Learned estimates of DFT results (not first-principles results)

1. orthorhombic MgPdAl in No. 62: ML-r2SCAN meta-GGA formation energy per atom -0.63 eV/atom
2. Rh10Te4P in R-3m: ML-r2SCAN meta-GGA formation energy per atom -0.33 eV/atom
3. triclinic SrPb(CO3)2 in No. 2: ML-r2SCAN meta-GGA formation energy per atom -1.97 eV/atom
4. orthorhombic InAu7Cd24Te32 in No. 42: ML-HSEsol formation energy per atom -0.40 eV/atom
5. orthorhombic CdPdHf2O7 in No. 63: ML-r2SCAN meta-GGA formation energy per atom -2.40 eV/atom
6. trigonal VPt2Se2S4 in No. 156: ML-r2SCAN+rVV10 formation energy per atom -0.57 eV/atom
7. Mg3Ag4 in I4/mmm: ML-r2SCAN meta-GGA formation energy per atom -0.16 eV/atom
8. hexagonal TlTi4O3 in No. 194: ML-r2SCAN meta-GGA formation energy per atom -2.00 eV/atom
9. cubic TiPd31P32 in No. 215: ML-r2SCAN meta-GGA formation energy per atom -0.43 eV/atom
10. orthorhombic K4Ca4TeSe2O6 in No. 42: ML-HSEsol formation energy per atom -2.01 eV/atom
11. PtCu5Au4 in P4/mmm: ML-r2SCAN meta-GGA formation energy per atom -0.07 eV/atom
12. orthorhombic CoIr2 in No. 62: ML-HSE06 hybrid DFT formation energy per atom 0.02 eV/atom
13. hexagonal Y4VSbSe2 in No. 186: ML-r2SCAN+rVV10 formation energy per atom -1.36 eV/atom
14. K5Na5Br3Cl3O4 in P-1: ML-r2SCAN+rVV10 formation energy per atom -1.73 eV/atom
15. monoclinic CaMgB19C2 in No. 8: ML-r2SCAN meta-GGA formation energy per atom -0.19 eV/atom
16. hexagonal Nb3C in No. 182: ML-BEEF-vdW formation energy per atom -0.31 eV/atom